Values estimated by a neural network for known or invented materials (not simulated directly).

Calculations on monoclinic Fe3CoNi2Rh3O12 [No. 11] with ML-r2SCAN+U yield a splitting between the lowest CB and the next like-spin CB of 0.01 eV.